- β-(Al$_{x}$Ga$_{1-x}$)$_{2}$O$_{3}$ (x = 0.625)–β-(Al$_{x}$In$_{1-x}$)$_{2}$O$_{3}$ (x = 0.75) heterointerface on a (001) β-Ga$_{2}$O$_{3}$ substrate: an ML model of a dielectric-dependent hybrid with spin–orbit coupling (remark: this method failed a lab check) hole barrier from β-Al$_{1.25}$Ga$_{0.75}$O$_{3}$ into β-Al$_{1.5}$In$_{0.5}$O$_{3}$ 0.05 eV